Machine-learning estimates, not calculations

Calculations on Si substituting for Hf as a nearest neighbour of Sc substituting for Hf in ferroelectric orthorhombic HfO2 with estimated HSE06 (remark: shallow levels aren't counted) yield a -1/-2 level relative to the VBM of 5.1 eV.

With ML-HSE06, we obtain for the Cl-on-C substitution adjacent to O at a site normally held by C in 4H-SiC (remark: shallow levels aren't counted) a transition level above valence band (+3/+2) of 1.92 eV.

Calculations on As on Al's site next to S on O's site in α-Al2O3 with ML-estimated HSE06 (remark: shallow levels aren't counted) yield a position of the +2/+1 level above the VBM of 3.88 eV.

Calculations on indium on the zirconium site next to a tantalum atom occupying a zirconium site in monoclinic ZrO2 with ML-predicted HSE06 (remark: shallow levels aren't counted) yield a position of the +1/0 level above the VBM of 0.4 eV.